Surrogate-model predictions for possibly hypothetical materials (not simulated directly)

formula	space group	functional	result
V3CrIn4C3	P3m1	ML-r2SCAN	reflectance at 633 nm 56.9 %
SrBaWO5	Pnma	ML-r2SCAN	modulus of elasticity in tension 124 GPa
Re5Ca3	P4/mmm	ML-r2SCAN	saturation magnetization 0.018 T
Ti6ZnGa2	C2/m	ML-r2SCAN	reflectance at 550 nm 54.5 %